Source of all values: a machine-learned model estimating the named method's output, not calculations or measurements. Some random noise has been added.

Checked the surrogate HSE06 pairing energy (neutral pair from neutral constituents, > 0 is attractive) for Cl on Ge's site next to interstitial vanadium in diamond-cubic Ge (Fd-3m) and got about 2.57 eV.
The surrogate HSE06 number for the overall cluster binding energy (all species neutral, positive when more stable than the fully separated parts) of a single AlB3V defect in silicon is 2.7 eV.
The association energy (> 0 is attractive) for neutral defects obtained with surrogate HSE06 for a vacancy of Ge next to Au on Ge's site in zinc-blende SiGe (F-43m, an ordered alloy) is 1.4 eV.
The surrogate HSE06 value of the trap binding energy (last interstitial only, all species neutral, positive if trapped) for the complex formed when an extra H atom between lattice sites joins the vacancy-centred BeV cluster in Ge (germanium) is about 2.4 eV.
In surrogate HSE06, the binding energy (positive if they attract) (between neutral defects) associated with the In-S pair (In(Si)–S(Si)) in Si (silicon) is 2.06 eV.
At the surrogate HSE06 level, the pairing energy for neutral defects (positive means attraction) for the Na-F pair (Naᵢ–F_Si) in Si-I is about 2.2 eV.
Question: For the Se3V complex in diamond-cubic Ge (Fd-3m) with the F_i defect attached, what is the interstitial binding energy (relative to the existing neutral cluster and a distant neutral interstitial, positive if bound) in surrogate HSE06? Answer: about 2.0 eV.
For the E_b (neutral defects, positive = bound) for Mn on Ge's site next to interstitial Hf in zinc-blende SiGe (F-43m, an ordered alloy), the surrogate HSE06 value is 2.9 eV.
Going by surrogate HSE06, the pair binding energy (neutral pair from neutral constituents, > 0 is attractive) for interstitial lithium neighboring zirconium at the germanium position in zinc-blende SiGe (ordered alloy) should be about 0.7 eV.
As for C on Si's site next to interstitial Cl in diamond cubic Si (Fd-3m), the pairing energy (neutral defects, positive means attraction) with surrogate HSE06 comes out at 0.7 eV.
As for the hydrogen–scandium complex (H(Si)–Sc(i)) in Si, the association energy (isolated defects minus complex) for neutral defects with surrogate HSE06 comes out at 2.87 eV.
For a system consisting of Pd in an interstitial position complexed with B in an interstitial position in zinc blende Si0.5Ge0.5 (F-43m, atomically ordered alloy), the surrogate HSE06 binding energy (neutral pair from neutral constituents, > 0 is attractive) is about 1.3 eV.
